Machine-learning estimates, not calculations

With ML-HSE06, we obtain for the Li interstitial paired with the Si_Hf substitutional defect at nearest-neighbour distance in baddeleyite-type HfO2 (remark: shallow levels aren't counted) a charge transition level (0/-1) below the conduction band minimum of 1.06 eV.